Properties predicted by machine learning for materials that may not exist:

With ML-r²SCAN+rVV10, we obtain for hexagonal tungsten mononitride (0001) on top of cubic lithium bromide (100) (remark: this method failed a lab check) an ideal work of separation (W_sep) of 0.7 J/m^2.

Calculations on Cmcm SrSn(010) on R-3 CaSnF6(01-12) with ML-r²SCAN+rVV10 (remark: this method failed a lab check) yield an ideal work of separation (W_sep) of 1.3 J/m^2.

Calculations on orthorhombic platinum silicide (101) on top of tetragonal iron platinum (001) with ML-r²SCAN+rVV10 (remark: this method failed a lab check) yield an ideal work of separation (W_sep) of 4.0 J/m^2.

With ML-r²SCAN+rVV10, we obtain for cubic sodium chloride (110) on top of trigonal samarium oxysulfide (0001) (remark: this method failed a lab check) an ideal work of separation (W_sep) of 0.5 J/m^2.

Calculations on tetragonal zinc germanium arsenide (110) on top of tetragonal niobium dioxide (100) with ML-r²SCAN+rVV10 (remark: this method failed a lab check) yield an ideal work of separation (W_sep) of 0.7 J/m^2.

Calculations on monoclinic titanium trisulfide (10-1) on top of hexagonal SrAgP(0001) with ML-r²SCAN+rVV10 (remark: this method failed a lab check) yield an ideal work of separation (W_sep) of 1.1 J/m^2.

Calculations on cubic lithium chloride (100) on top of orthorhombic silver copper sulfide (010), fit 2 with ML-r²SCAN+rVV10 (remark: this method failed a lab check) yield an ideal work of separation (W_sep) of 0.2 J/m^2.

Calculations on orthorhombic Sr2SnS4(010) on top of cubic germanium(110), fit 2 with ML-r²SCAN+rVV10 (remark: this method failed a lab check) yield an ideal work of separation (W_sep) of 0.8 J/m^2.

Calculations on A15 tungsten(110) on top of CaTiSe3(100) [Pm-3m] with ML-r²SCAN+rVV10 (remark: this method failed a lab check) yield an ideal work of separation (W_sep) of 2.6 J/m^2.

With ML-r²SCAN+rVV10, we obtain for tetragonal scandium phosphate (110) on top of triclinic magnesium dititanate (10-1) (remark: this method failed a lab check) an ideal work of separation (W_sep) of 1.1 J/m^2.

With ML-r²SCAN+rVV10, we obtain for hexagonal AuSn(10-11) on top of triclinic HZO(001) [baddeleyite (001)] (remark: this method failed a lab check) an ideal work of separation (W_sep) of 0.8 J/m^2.

Calculations on chalcopyrite magnesium germanium phosphide (100) on top of cubic titanium nickel tin (110) with ML-r²SCAN+rVV10 (remark: this method failed a lab check) yield an ideal work of separation (W_sep) of 2.3 J/m^2.

Calculations on I-42m Cu2ZnGeS4(001) on P42/mnm MgF2(100) with ML-r²SCAN+rVV10 (remark: this method failed a lab check) yield an ideal work of separation (W_sep) of 0.3 J/m^2.

With ML-r²SCAN+rVV10, we obtain for Fm-3m Au(100) on P-43m Cu3NbSe4(100) (remark: this method failed a lab check) an ideal work of separation (W_sep) of 1.0 J/m^2.

With ML-r²SCAN+rVV10, we obtain for monoclinic tantalum diantimonide (20-1) on top of chalcopyrite silver aluminum telluride (110) (remark: this method failed a lab check) an ideal work of separation (W_sep) of 0.6 J/m^2.

Calculations on cubic LaPd3(100) on top of monoclinic hafnium trisulfide (001), fit 2 with ML-r²SCAN+rVV10 (remark: this method failed a lab check) yield an ideal work of separation (W_sep) of 1.7 J/m^2.

Calculations on hexagonal titanium(10-10) on top of cubic titanium carbide (100) with ML-r²SCAN+rVV10 (remark: this method failed a lab check) yield an ideal work of separation (W_sep) of 4.2 J/m^2.

Calculations on trigonal BaMg2Bi2(0001) on top of chalcopyrite silver aluminum telluride (103) with ML-r²SCAN+rVV10 (remark: this method failed a lab check) yield an ideal work of separation (W_sep) of 0.7 J/m^2.

Calculations on cubic copper(I) chloride (110) on top of body-centered cubic lithium(100) with ML-r²SCAN+rVV10 (remark: this method failed a lab check) yield an ideal work of separation (W_sep) of 1.6 J/m^2.

With ML-r²SCAN+rVV10, we obtain for body-centered cubic tungsten(110) on top of cubic ZrRh3(111) (remark: this method failed a lab check) an ideal work of separation (W_sep) of 5.7 J/m^2.

Calculations on hexagonal niobium nitride (10-10) on top of hexagonal molybdenum monocarbide (10-10) with ML-r²SCAN+rVV10 (remark: this method failed a lab check) yield an ideal work of separation (W_sep) of 3.0 J/m^2.

Calculations on cubic hafnium carbide (100) on top of B1 magnesium oxide (100), fit 2 with ML-r²SCAN+rVV10 (remark: this method failed a lab check) yield an ideal work of separation (W_sep) of 0.8 J/m^2.

Calculations on Pbam Y4C5(010) on I-42d ZnSiAs2(110) with ML-r²SCAN+rVV10 (remark: this method failed a lab check) yield an ideal work of separation (W_sep) of 2.1 J/m^2.

With ML-r²SCAN+rVV10, we obtain for cubic rubidium bromide (100) on top of rhombohedral Ag3AsSe3(11-20) (remark: this method failed a lab check) an ideal work of separation (W_sep) of 0.3 J/m^2.

Calculations on monoclinic CuAl(10-1) on top of tetragonal CdZnTe2(100) [zincblende (110)] with ML-r²SCAN+rVV10 (remark: this method failed a lab check) yield an ideal work of separation (W_sep) of 1.0 J/m^2.

With ML-r²SCAN+rVV10, we obtain for face-centered cubic platinum(100) on top of cubic ZrRu(111) (remark: this method failed a lab check) an ideal work of separation (W_sep) of 5.4 J/m^2.

With ML-r²SCAN+rVV10, we obtain for orthorhombic zirconium pentatelluride (010) on top of MAX-phase V2GaC(0001) (remark: this method failed a lab check) an ideal work of separation (W_sep) of 2.1 J/m^2.

With ML-r²SCAN+rVV10, we obtain for I4/mcm Co2B(101) on R-3m B(01-12) (remark: this method failed a lab check) an ideal work of separation (W_sep) of 4.2 J/m^2.

Calculations on P42/mnm RuO2(100) on F-43m InSb(110) with ML-r²SCAN+rVV10 (remark: this method failed a lab check) yield an ideal work of separation (W_sep) of 1.2 J/m^2.

With ML-r²SCAN+rVV10, we obtain for P6/mmm TaB2(10-11) on P21 HfZrO4(001) [ferroelectric hafnia (100)] (remark: this method failed a lab check) an ideal work of separation (W_sep) of 1.5 J/m^2.

Calculations on rhombohedral lanthanum aluminate (10-14) on top of manganese(10-10) [P6_3/mmc], fit 3 with ML-r²SCAN+rVV10 (remark: this method failed a lab check) yield an ideal work of separation (W_sep) of 2.0 J/m^2.

Calculations on cubic yttrium monoselenide (100) on top of tetragonal bismuth oxybromide (001), fit 2 with ML-r²SCAN+rVV10 (remark: this method failed a lab check) yield an ideal work of separation (W_sep) of 0.5 J/m^2.